Approximate values: calculated results with some random noise added.

The approximate PBE0 functional places the metastable (+2/+3) level relative to the valence band maximum for a H interstitial neighboring a substitutional N impurity at the O site (Hᵢ–N_O) in alpha-alumina (No. 167) at 1.43 eV.
In approximate HSE06, the metastable (+1/+2) level relative to the valence band maximum associated with an O monovacancy neighboring a substitutional P impurity at the Ge site (VO–PGe) in quartz-type germanium dioxide is 1.5 eV.
As for F on O's site next to Ge on Zr's site in monoclinic ZrO2 (P21/c), the metastable (-1/0) level relative to the valence band maximum with approximate HSE06 comes out at about 2.9 eV.
The metastable (-2/-1) level relative to the valence band maximum obtained with approximate HSE06 for a Si monovacancy neighboring a Si monovacancy (VSi–VSi) in 3C-silicon carbide (remark: v_Si–v_Si(-2) can rearrange into a lower defect) is about 2.05 eV.
For O on the N site neighboring a substitutional F impurity at the O site (ON–FO) in sinoite (disilicon dinitride oxide), we find the approximate HSE06 metastable (+1/+2) level relative to the valence band maximum to be about 3.56 eV.
When a substitutional Sr impurity at the Hf site neighboring a substitutional Lu impurity at the Hf site (SrHf–LuHf) in monoclinic hafnium oxide (No. 14) is treated with approximate HSE06, the metastable (-3/-2) level relative to the valence band maximum is 1.5 eV.
For Sc on Hf's site next to W on Hf's site in HfZrO4 (Pc, an ordered alloy), the metastable (-3/-2) level relative to the valence band maximum at the approximate HSE06 level of theory is about 5.67 eV.
Within approximate r2SCAN, the metastable (0/+1) level relative to the valence band maximum for a N monovacancy neighboring a substitutional O impurity at the N site (VN–ON) in cubic boron nitride (BN) (No. 216) (remark: O_N–v_N can rearrange into a lower defect) comes to 2.47 eV.
The metastable (+1/+2) level relative to the valence band maximum obtained with approximate r2SCAN for a H interstitial neighboring a substitutional Al impurity at the Mg site (Hᵢ–Al_Mg) in magnesium oxide (MgO) is about 4.02 eV.
The value we adopt for the approximate HSE06 metastable (0/+1) level relative to the valence band maximum of an O monovacancy neighboring a substitutional Mg impurity at the Ti site (VO–MgTi) in anatase titanium dioxide (No. 141) is 0.45 eV.
The table lists the approximate HSE06 metastable (0/+1) level relative to the valence band maximum for a Cu interstitial neighboring a substitutional Ga impurity at the Al site (Cuᵢ–Ga_Al) in sapphire (alumina) as 6.3 eV.
Property: metastable (0/+1) level relative to the valence band maximum; system: a H interstitial neighboring a substitutional Cl impurity at the Se site (Hᵢ–Cl_Se) in zinc selenide (ZnSe); approximate r2SCAN value: -0.55 eV.
In this work, the metastable (-4/-3) level relative to the valence band maximum for W on Hf's site next to interstitial H in HfZrO4 (Pc, an ordered alloy) (remark: some electrons of W_Hf–H_i(-3) may be the host's own) at the approximate HSE06 level is about 5.39 eV.
We report the approximate PBE0 metastable (+1/+2) level relative to the valence band maximum for C on O's site in alpha-quartz SiO2 (P3221) as 2.29 eV.
Evaluating the metastable (+2/+3) level relative to the valence band maximum for interstitial Si neighboring substitutional Bi (Siᵢ–Bi_Si) in silicon (Si) with approximate r2SCAN gives about 0.4 eV.
Using approximate r2SCAN, we find that the metastable (+3/+4) level relative to the valence band maximum for an O monovacancy neighboring a substitutional C impurity at the O site (VO–CO) in monoclinic ordered Hf₀.₅Zr₀.₅O₂ (No. 7, an ordered alloy) is about 1.56 eV.
The metastable (0/+1) level relative to the valence band maximum that approximate r2SCAN assigns to interstitial O neighboring Ga on the Zn site (Oᵢ–Ga_Zn) in monoclinic IGZO (InGaZnO₄) (No. 10, an ordered alloy) is 1.2 eV.
